Estimates, from a fitted model

Columns: ML-estimated heat of formation [eV/atom]; ML-estimated polycrystalline bulk modulus [gigapascals]; ML-estimated melting temperature [K]; ML-estimated Young's modulus [GPa]; ML-estimated volume per atom [Å³]
GdFe is -0.05 60 1334 80 21
V4Cr2S13 is -0.86 40.1 1178 63 18.2
S3N is 0.27 10.1 359 17.9 22
LiS3 is -0.59 20.1 556 31.8 19.7
As3Cu4 is -0.04 92 931 91 15.6
LaSn1.64Cu0.36 is -0.76 64 1483 87 27
hexagonal Hf5Sb3 [P63/mcm] is -0.68 113 2170 130 22
Zn7SnSeS8 is -0.90 60 1514 73 21
Ag15As4Se16F3 is -0.26 31.2 738 24.6 23
Cs3FeO3 is -1.62 33.5 1039 32.7 24
Na2PtCl4 is -1.45 17.0 710 22.7 25
Cs2RbLuCl6 is -2.49 18.5 1153 23.7 35
HoN2 is -1.14 172 1984 251 11.7
CuF [I4/mmm] is -1.18 61 862 38.6 13.3
Li2Al is -0.13 31.6 808 48.7 17.1
Mn7FeSiC3 is -0.17 155 1531 233 10.5
BaTa2H6O9 is -2.13 49.7 956 69 10.8
Rb2CrCdCl7 is -1.76 23.2 883 27.4 27
TlTeBr is -0.50 19.5 637 22.3 34
KScSb6Se11 is -0.55 32.2 936 38.0 28
orthorhombic IrZn3 [Pnma] is -0.25 145 1321 139 14.2
Tl2S3 (thallium(III) sulfide) is -0.24 23.9 663 26.1 26
Ni2S3 (nickel(III) sulfide) is -0.43 96 1119 124 15.3
Dy5Ho3O12 is -3.88 148 2557 178 14.8